Formula	Theory	Remark	Electron Schottky barrier [eV]
Tl(10-10) contact to 1L BiOBr	ML-r²SCAN+rVV10 with HSE06 band edges	this method failed a lab check	-0.5
Cd(10-10) contact to 1L PtSe2	ML-r²SCAN+rVV10 with HSE06 band edges	this method failed a lab check	0.7
monolayer WSi2N4 on Sn(101)	ML-r²SCAN+rVV10 with HSE06 band edges	this method failed a lab check	1.1
Ga(010) contact to 1L GaS	ML-r²SCAN+rVV10 with HSE06 band edges	this method failed a lab check	0.9
monolayer GeSe on Hf(0001)	ML-r²SCAN+rVV10 with HSE06 band edges	this method failed a lab check	1.1
In(101) contact to 1L MoSe2	ML-r²SCAN+rVV10 with HSE06 band edges	this method failed a lab check	0.4
NbS2 contact to 1L Bi2Se3	ML-r²SCAN+rVV10 with HSE06 band edges	this method failed a lab check	0.5
NiSi2(111) contact to 1L HfSe2	ML-r²SCAN+rVV10 with HSE06 band edges	this method failed a lab check	0.3